Neural-network predictions for real and hypothetical materials:

Calculations on La2Ta3Sn6BrO20 (I4/mmm) with ML-r2SCAN+rVV10 yield a predicted band gap E_g of 0.83 eV.